Surrogate-model predictions for materials that may not exist

With ML-HSE06 with spin-orbit coupling where it matters, averaged at 300 K, over all directions, we obtain for Sr3HgVO4 in R3m a mean hole mass in HSE06 of 2.5 mₑ. With an ML model of a dielectric-dependent hybrid with spin–orbit coupling, we obtain for the BaxSr1−xZrO3 (x = 0.5)/YLuO3 interface, (001) orientation, at the in-plane lattice constant of KNbO3 (remark: this method failed a lab check) an electron barrier from the first layer into the second of 1.7 eV. Calculations on BaCu3Se3 (211) in Pm-3n with ML-r2SCAN meta-GGA yield an adsorption energy of H by r2SCAN of -0.1 eV. With ML-HSE06 with spin–orbit coupling, we obtain for In0.6875Ga0.3125As/In0.6875Al0.3125As0.875Sb0.125 on GaAs(001) (remark: this method failed a lab check) an electron barrier from the first layer into the second of 0.4 eV. Calculations on YAlAsH14C16 in P2 with ML-r2SCAN+rVV10 yield a mean electron mass of 3 electron masses. With ML-HSE06 hybrid DFT, we obtain for S vacancy in Ca2ZrH18C9S16 in I-42d (remark: further charges may be stable) a transition level above valence band (0/-1) of 3.1 eV. Calculations on Al3PSe3 in Pmn21 with ML-r2SCAN meta-GGA (remark: without LO-TO splitting) yield a top optical phonon of 475 cm⁻¹. Calculations on a neutral Ca vacancy in Ca2Bi in I4/mmm (Ca-rich) with ML-r2SCAN meta-GGA yield a defect formation energy of 0.9 eV.